Formula, Functional, Remark, Formation energy [eV/atom]
a-Al0.58Si0.42O1.466N0.163, ML-r²SCAN+rVV10, a learned potential made the glass, -2.86